Surrogate-model predictions

- zinc-blende aluminium arsenide, Si_i migration, charge state +4: ML-predicted r2SCAN migration barrier 2.01 eV
- wurtzite gallium mononitride (space group P63mc), Ca-Ge pair (Ca_Ga–Ge_Ga): surrogate HSE06 association energy (Ca_Ga[−1] + Ge_Ga[+1] ⇌ (Ca_Ga–Ge_Ga)[0], energy cost of separating the pair) 0.56 eV
- rhombohedral perovskite lanthanum aluminum oxide, Be-Sr pair (Be_Al–Sr_La): ML-estimated HSE06 association energy (Be_Al[−1] + Sr_La[−1] ⇌ (Be_Al–Sr_La)[−2], energy cost of separating the pair) -0.13 eV
- rutile tin(IV) oxide (space group P42/mnm), Sr-Ti pair (Sr_Sn–Ti_Sn): ML-estimated HSE06 association energy (Sr_Sn[0] + Ti_Sn[0] ⇌ (Sr_Sn–Ti_Sn)[0], energy cost of separating the pair) 0.9 eV
- indium gallium zinc oxide (space group P2/m), Be-Hf pair (Be_Ga–Hf_In), long-range-ordered alloy: ML-estimated HSE06 (remark: shallow levels aren't counted) (+2/+1) charge transition level above the VBM 0.01 eV
- MgO (space group Fm-3m), vacancy of Mg next to interstitial Mn: ML-predicted HSE06 (remark: shallow levels aren't counted) (0/−1) charge transition level above the VBM 4.24 eV
- alpha-aluminium oxide, N-Sn pair (N_O–Sn_Al): surrogate HSE06 association energy (N_O[+3] + Sn_Al[+1] ⇌ (N_O–Sn_Al)[+4], energy cost of separating the pair) -1.12 eV
- baddeleyite (zirconium oxide), Fe-K pair (Fe_i–K_i): ML-HSE06 (remark: shallow levels aren't counted) (+3/+2) charge transition level below the CBM 3.06 eV